Predictions of a model fitted to DFT for materials that may not exist.

[ML-DFT (r2SCAN)] LuNiSb₂ (space group P4/nmm, no. 129): cohesive energy including spin-orbit coupling = 4.06 eV/atom
[ML-r²SCAN+rVV10] La₂SnZn₆ (space group C2/m, no. 12): cohesive energy including spin-orbit coupling = 2.80 eV/atom
[ML-DFT (r2SCAN)] Ti₆AuSb (space group Pm3̄, no. 200): cohesive energy including spin-orbit coupling = 4.64 eV/atom
[ML-r²SCAN+rVV10] LuInTe2O (space group I-42d): cohesive energy including spin-orbit coupling = 4.50 eV/atom
[ML-DFT (r2SCAN)] Ca₃Mg₉Ga₄Ni₄ (space group P1, no. 1): cohesive energy including spin-orbit coupling = 2.76 eV/atom
[ML-DFT (r2SCAN)] V2Si3Ag (space group C2/m): cohesive energy including spin-orbit coupling = 4.57 eV/atom
[ML-DFT (r2SCAN)] Si₄Cu (space group Immm, no. 71): cohesive energy including spin-orbit coupling = 4.35 eV/atom
[ML-DFT (r2SCAN)] Sc₄SnC₂In (space group P6̄m2, no. 187): cohesive energy including spin-orbit coupling = 5.31 eV/atom